MgNi9O10 in P-1 by ML-r²SCAN+U, with HSE06's ε∞ -> static permittivity 12
hexagonal Cd2Sr2Sb2O in P6_3/mmc by ML-r²SCAN -> hole mass 0.31 m_e
KGe2SiP3 in C2/m by ML-r²SCAN+rVV10 -> bulk modulus 27 GPa
monolayer α-In2Se3 (tetrahedral In down) on V(110) by ML-r²SCAN+rVV10 -> unrelaxed work of separation 5.7 J/m²
CsAuCl3 (112) (I4/mmm)/ZnF2 (100) (P4_2/mnm) stack by ML-r²SCAN+rVV10 with HSE06 band edges -> valence offset (film less substrate) 3.3 eV
orthorhombic Bi2GaLiCs2(021) slab in Ibam, from the bulk band edges by ML-r²SCAN+rVV10 -> ionization potential 3.0 eV
Ti (0001)–monolayer GaS interface by ML-r²SCAN+rVV10 with HSE06 band edges (remark: this method failed a lab check) -> electron barrier 1.7 eV
amorphous SiO2/HfO2 with a mixed-oxide dipole layer (50% In, 50% Sr) by ML-r²SCAN (remark: a learned potential made the glass; this method failed a lab check; the HfO2 is largely crystalline) -> threshold shift -0.78 V